Neural-network predictions.

1. SrBi2B4O10 (P21/c): ML-r2SCAN birefringence 0.076
2. LaRbSe$_4$ (P4/nbm): ML-r2SCAN and HSE06 birefringence 0.563
3. SrAs2O4 (C2): ML-HSE06 birefringence 0.109
4. SrTi$_2$P$_4$O$_{14}$ (C2/c): ML-HSE06 birefringence 0.038
5. SnAl$_4$S$_7$ (Pmn2$_1$): ML-r2SCAN birefringence 0.092
6. Zn2TeSe (Cm): ML-HSEsol, of the electrons alone, at long wavelengths birefringence 0.012
7. Na3Ir(BrO2)6 (R-3m): ML-r2SCAN birefringence 0.206
8. IrCr$_3$O$_6$ (R$\bar{3}$): ML-HSE06, on the structure from r2SCAN+U, of the electrons alone, at long wavelengths birefringence 0.039
9. WSnNaCs$_4$O$_3$F$_9$ (R3m): ML-r2SCAN and HSE06 birefringence 0.055
10. Pd$_6$Bi$_7$LaO$_{24}$ (P1): ML-HSE06, of the electrons alone, at long wavelengths birefringence 0.102
11. CrMgK$_2$F$_6$ (I4/mmm): ML-HSE06 birefringence 0.008
12. Ca2ZrTiO6 (P21/c): ML-HSE06 birefringence 0.015